Task: estimate the ML-r2SCAN result for V(Sc)⁰ in ScAu₂Cu intermetallic (P4/mmm) (at the Sc-rich extreme).
Answer: E_form 2.31 eV

Q: What does ML-r2SCAN give for V(Pt)⁰ in PdPt intermetallic (I4₁/amd) (at the Pt-rich extreme)?
A: The E_form is 1.12 eV.

Q: What does ML-r2SCAN give for V(O)⁰ in gallium aluminum oxide (Ga₂Al₃O₈) (C2/m) (at the O-rich extreme)?
A: The E_form is -0.19 eV.

Task: estimate the ML-r2SCAN result for a neutral Se vacancy in TaNbAgSe4 (P63/mmc) (Se-rich).
Answer: E_form 2.79 eV